Learned estimates of DFT results for possibly hypothetical materials (not first-principles results).

Task: estimate the ML-r²SCAN+rVV10 with HSE06 band edges result for the Hf₅Al₃N (101̄0) (P6₃/mcm)/strontium titanate (110) (Pm3̄m) contact (remark: this method failed a lab check).
Answer: electron barrier 0.0 eV

Q: What does ML-r2SCAN give for MoPd2 (Pm)?
A: The bulk modulus is 226 GPa.

Q: What does ML-r²SCAN+rVV10 give for amorphous Ge₅Se₂₁S₇₄ (at.%) (remark: a learned potential made the glass)?
A: The formation energy is 0.0 eV/atom.

Task: estimate the ML-HSE06+SOC result for the AlP₀.₈₁₂₅Sb₀.₁₈₇₅–indium antimonide heterointerface, strained to In₀.₅Al₀.₅As (001) (remark: this method failed a lab check).
Answer: hole barrier from the first layer into the second -1.4 eV

Q: What does ML-r2SCAN give for Re7Ir (P-4m2)?
A: The shear modulus is 200 GPa.

Task: estimate the ML-r2SCAN result for the (110) CaC2-type GdC₂ surface.
Answer: work function 2.5 eV

Task: estimate the ML-r²SCAN+rVV10 result for RbSrInP2 (C2/m).
Answer: hole mass 1.1 m_e

Task: estimate the ML-r2SCAN result for Zr5Rh6Ag (Immm).
Answer: plasma frequency 3.4 eV

Task: estimate the ML-r2SCAN result for neutral V_Ni in intermetallic FeNi₂ (Cmcm) (under nickel-rich conditions).
Answer: defect formation energy 1.7 eV

Q: What does ML-r2SCAN give for zirconium nickel rhodium boride (Zr₂Ni₂Rh₄B) (I4/mmm)?
A: The plasma frequency is 3.1 eV.

Task: estimate the ML-r²SCAN+rVV10 result for Ru(0001) on ZnO(10−10) (wurtzite structure) (remark: this method failed a lab check).
Answer: work of separation 1.9 J/m²

Task: estimate the ML model of a dielectric-dependent hybrid+SOC result for the β-Al₁.₅In₀.₅O₃–β-Al₁.₂₅In₀.₅Ga₀.₂₅O₃ heterointerface, strained to β-AlIn₀.₂₅Ga₀.₇₅O₃ (001) (remark: this method failed a lab check).
Answer: hole barrier from the first layer into the second -0.2 eV

Q: What does ML-HSE06+SOC give for the In₀.₈₁₂₅Ga₀.₁₈₇₅As₀.₆₂₅P₀.₃₇₅–Al₀.₅₆₂₅Ga₀.₄₃₇₅Sb heterointerface, strained to InP (001) (remark: this method failed a lab check)?
A: The electron barrier from the first layer into the second is 0.8 eV.

Task: estimate the ML-HSE06 result for the (310) HgMg₂TeSe₂ surface (Cmc2₁) (from the bulk band edges).
Answer: ionization potential 6.4 eV

Q: What does ML-GW (G₀W₀@HSE06) give for Al₃AsSe₃ (Cm)?
A: The estimated band gap is 2.7 eV.

Task: estimate the ML-r²SCAN+U result for calcium cobalt oxide (Ca₂₁Co₁₄O₄₃) (P1̄).
Answer: energy of formation -2.3 eV per atom

Task: estimate the ML-r2SCAN result for the YSn₃/AlGaAs₂ (110) interface.
Answer: interface energy 0.2 J/m²

Q: What does ML-r2SCAN give for Re₂Zn₈Br₃N₉ (C2)?
A: The mean electron mass is 1.6 electron masses.

Task: estimate the ML-HSE06, on the structure from r²SCAN+U result for holmium niobium oxide (Ho₃NbO₆) (Ia3̄).
Answer: electronic permittivity 4.2

Task: estimate the ML-PBE0 result for Cs3NbO4 (P63mc) (remark: without LO-TO splitting).
Answer: top optical phonon 839 cm⁻¹

Q: What does ML-r2SCAN give for a (112̄2) slab of scandium magnesium nitride (Sc₃Mg₃N₅) (P6₃/mmc)?
A: The ionization potential is 3.6 eV.

Q: What does ML-r2SCAN give for hafnium magnesium nickel oxide (Hf₄Mg₃NiO₁₂) (Cmcm)?
A: The electronic permittivity by r2SCAN is 4.1.

Q: What does ML-r2SCAN give for titanium vanadium nitride (Ti₂V₂N₃) (C2/m)?
A: The bulk modulus is 244 GPa.

Q: What does ML-r²SCAN with HSE06 band edges give for F_O in Ga₃O₇P (R3m) (under the most favorable growth conditions for the defect) (remark: further charges may be stable)?
A: The formation energy with Fermi level in mid gap is -0.2 eV.